SmCu₂Pd₂ (No. 129) was studied in ML-r2SCAN meta-GGA, where its shear modulus equals 30.3 GPa. Ca₂ScGeN (No. 11) was studied in ML-r2SCAN+rVV10, where its shear modulus equals 44.4 GPa.